HfSnTe4 (space group Cmc21); ML-r2SCAN+rVV10 shifted to the HSE06 gap; double refraction for 589 nm light 0.8
FrAgZnSe2 (space group Cmme); ML-r2SCAN+rVV10 shifted to the HSE06 gap; double refraction for 589 nm light 0.09
Lu8O11 (space group P1); ML-r2SCAN shifted to the HSE06 gap; double refraction for 589 nm light 0.13
Sr2Li2Ta3AlO12 (space group P2_1/c); ML-r2SCAN shifted to the HSE06 gap; double refraction for 589 nm light 0.04
Al2SiTe (space group I-42d); ML-r2SCAN shifted to the HSE06 gap; double refraction for 589 nm light 0.04
InCr3Se3 (space group P6_3/m); ML-r2SCAN shifted to the HSE06 gap; double refraction for 589 nm light 0.5
Rb6Sc6PaSnS16 (space group P2_1/m); ML-r2SCAN+rVV10 shifted to the HSE06 gap; double refraction for 589 nm light 0.3
BaSr4S5 (space group I4/mmm); ML-r2SCAN+rVV10 shifted to the HSE06 gap; double refraction for 589 nm light 0.0025
NaCuF4 (space group P21/c); ML-r2SCAN shifted to the HSE06 gap; double refraction for 589 nm light 0.24
Zn3B2Te6 (space group C2/c); ML-r2SCAN shifted to the HSE06 gap; double refraction for 589 nm light 0.24
C3H8O6P2Mn (space group P2_1/c); ML-r2SCAN+rVV10 shifted to the HSE06 gap; double refraction for 589 nm light 0.022
K3AuSi4 (space group Pmmn); ML-r2SCAN shifted to the HSE06 gap; double refraction for 589 nm light 1.6
C11H15NO3 (space group P-1); ML-r2SCAN+rVV10 shifted to the HSE06 gap; double refraction for 589 nm light 0.3
C10F9BrO3 (space group P-1); ML-r2SCAN+rVV10 shifted to the HSE06 gap; double refraction for 589 nm light 0.5
C9H15N3S (space group P-1); ML-r2SCAN+rVV10 shifted to the HSE06 gap; double refraction for 589 nm light 0.3
Sr2HgSb2 (space group Cmc2_1); ML-r2SCAN shifted to the HSE06 gap + spin-orbit coupling; double refraction for 589 nm light 0.3